Estimates from a network trained on simulations for materials that may not exist (not calculations).

## RhNi4 (space group I4/m, no. 87)
ML-r²SCAN results
plasma frequency: 5.85 eV

## Gd2Tc3Si5 (space group P4/mnc, no. 128)
ML-r²SCAN results
plasma frequency: 1.83 eV

## LaTi2Sn (space group Cmcm, no. 63)
ML-r²SCAN results
plasma frequency: 1.71 eV

## V4Mo3Ru (space group P4/mmm, no. 123)
ML-r²SCAN results
plasma frequency: 5.81 eV

## BaYPt2Ga2 (space group P-3m1, no. 164)
ML-r²SCAN results
plasma frequency: 4.53 eV

## HfNi8Ga2 (space group C2/m, no. 12)
ML-r²SCAN results
plasma frequency: 3.18 eV

## Al3InMo2Pd (space group R3m, no. 160)
ML-r²SCAN results
plasma frequency: 2.67 eV

## Pt5Ga (space group Cmmm, no. 65)
ML-r²SCAN results
plasma frequency: 4.55 eV